Rough figures, taken from calculations and perturbed at random.

Based on approximate r2SCAN, the metastable trap level E_t − E_v (2-/-) for O-site N next to the H interstitial in rock salt MgO is estimated at about 4.15 eV.
For the 3D migration energy barrier E_m of migration of the Al interstitial in TeZn (F-43m, zinc-blende, singly positive), approximate HSE06 yields about 1.04 eV.
We report the approximate r2SCAN E_b(sol–vac) (attraction positive) for migration of the Re_Ag–v_Ag pair in Ag (Fm-3m, fcc) (remark: The lowest form has the vacancy as far from the guest as the definition allows, so they may repel, and be kept together only by the definition) as about 0.03 eV.
With the approximate HSE06 functional, the metastable trap depth E_c − E_t (+/2+) for Al on Si's site next to Si on N's site in β-Si3N4 (P63/m) works out to 3.6 eV.
This section concerns Si-site B next to C-site Cl in 4H-CSi, whose E_bind (B_Si[-] + Cl_C[0] ⇌ (B_Si-Cl_C)[-], positive if bound) in approximate r2SCAN is 1.60 eV.
Evaluating the donor ionization energy (0/+) for Si-site Sn next to the Li interstitial in quartz (O2Si) (P3_221) with approximate HSE06 gives about 2.5 eV.
[approximate r2SCAN] The upper bound for the barrier height of long-range 3-D migration for migration of the Ga interstitial in OZn (P6_3mc, wurtzite, triply positive) (remark: In r2SCAN a form with the displaced host atom further from the guest, or the host further rearranged, lies up to 0.3 eV below the lowest compact form) is about 2.04 eV.
Going by approximate r2SCAN, the lowest total energy found for defects 3.26 Å apart minus that of the nearest pair in the 0 charge state for O-site F next to Hf-site Y in HfO2 (Pca2_1) should be about 0.2 eV.
For the work of separation for cubic InAs (110)/cubic RbCaF3 (110), the approximate r²SCAN+rVV10 value is 0.82 J/m2.
